However they are worded, all statements below give machine-learned estimates of the named method's results, not calculations or measurements. Some random noise has been added.

Estimated DFT-r2SCAN puts the segregation energy per dopant atom for one chlorine atom in an interstitial position at the junction of Ti$_{2}$N and SiGe(001) (remark: an idealized interface) at about -2.9 eV.
The relaxed work of separation (cost per unit area of detaching the film, with the impurity on the more favourable face) obtained with estimated r2SCAN+rVV10 for an overlayer of Pd(111) on α-MoB-structured MoB(112) with 7.8 atoms of magnesium per square nanometre at the buried interface (remark: this method has passed no lab check, and failed one on pairs that react) is 2.6 J/m^2.
Turning to the Co-W pair (Co_Ga–W_i) in monoclinic Ga2O3, the estimated DFT-HSE06 binding energy (positive if they attract) (between neutral defects) amounts to 3.2 eV.
For the segregation energy of the Pd_i defect at the Zr$_{5}$Si$_{3}$ (Mn5Si3 type)/Ge(110) interface (remark: an idealized interface), estimated DFT-r2SCAN yields -1.9 eV.
For the binding energy E_b (neutral pair from neutral constituents, positive means attraction) of a pair made of germanium at the boron position and interstitial vanadium in c-boron nitride, estimated DFT-HSE06 yields -0.6 eV.
Modelling As on Ca's site next to interstitial Na in CaF2 (Fm-3m) with estimated DFT-HSE06, one finds that the binding energy (positive if they attract) (between neutral defects) is 1.3 eV.
Estimated DFT-r2SCAN predicts the interfacial dopant segregation energy for one germanium atom in place of a host Si atom at an interface site in the a-AlO$_{1.29}$N$_{0.14}$/Si(001) stack (remark: an idealized interface; a learned potential made the glass) to be about 0.10 eV.
Estimated DFT-HSE06 predicts the E_b for neutral defects (positive means attraction) for V_S-Zn_i in 2H-WS2 to be about 1.8 eV.
Here the binding energy of the complex for neutral pair from neutral constituents (isolated defects minus complex) for the (Cd_Ge–Nb_Si) defect complex in zinc-blende Si₀.₅Ge₀.₅ (alloy with ordered site occupancy) is given by estimated DFT-HSE06 as about 1.5 eV.
With the estimated DFT-HSE06 functional, the binding energy (neutral pair from neutral constituents, energy released on pairing) for the S_O–Moᵢ pair in wurtzite beryllia works out to -0.1 eV.
Estimated DFT-HSE06 puts the cumulative binding energy for a cluster of one Ga and one N substituted next to a vacancy in diamond-cubic Ge (remark: all defects neutral) at about 2.0 eV.
The estimated DFT-r2SCAN value of the solute segregation energy (energy with the dopant at its preferred interface site less that with it in the semiconductor) for an interstitial lithium atom located at the Si(110)/CaGe boundary (remark: an idealized interface) is -1.0 eV.
In the estimated DFT-r2SCAN description of tin at a site normally held by Si in the interfacial region of LaB$_{6}$/Si(001) (remark: an idealized interface), the minimum segregation energy (interface minus semiconductor interior, at the most favourable site) is -0.9 eV.
According to estimated DFT-r2SCAN, the segregation energy (best interface site versus semiconductor bulk, negative values favour pile-up) for chromium at an interstitial site at an interface site in the Pt$_{5}$Ga$_{3}$/Si(001) stack (remark: an idealized interface) equals -1.7 eV.
We report the estimated r2SCAN+rVV10 interfacial work of separation for the Ca(111)/FeB-structured TiSi(210) stack with silicon at a coverage of 0.55 ML between the layers (remark: this method has passed no lab check, and failed one on pairs that react) as 1.6 J/m^2.
